A fitted model's guesses for real and hypothetical materials.

Crystal  Symmetry  Functional  Estimated SOC-corrected minimum direct gap [eV]
Cs8H32Rh7Au  R3, rhombohedral  ML-GW (G0W0@r2SCAN)  4.27